Learned estimates of DFT results for real and hypothetical materials.

ML-r2SCAN run on monoclinic Yb3Cr4SnBiC8 (No. 10) finished: predicted VBM–CBM gap = 0.0 eV
ML-r2SCAN run on orthorhombic Ca3MgSe4 (No. 65) finished: predicted VBM–CBM gap = 2.7 eV